# Surrogate-model predictions for real and hypothetical materials

Q: What does ML-r2SCAN+rVV10 give for TeMgTaAlOx glass (Te:Mg:Ta:Al = 35:29:26:10) (remark: a learned potential made the glass)?
A: The ρ is 5.66 g/cm^3.

Task: estimate the ML-r2SCAN+rVV10 result for amorphous Ca47Si44Ti9 oxynitride with 32% N (remark: a learned potential made the glass).
Answer: ρ 2.98 g/cm^3

Task: estimate the ML-r²SCAN result for amorphous Mo57Ti8Al19Te16 (remark: a learned potential made the glass).
Answer: ρ 7.68 g/cm^3

Q: What does ML-r2SCAN+rVV10 give for amorphous Si58Al42 oxynitride with 35% N (remark: a learned potential made the glass)?
A: The ρ is 2.87 g/cm^3.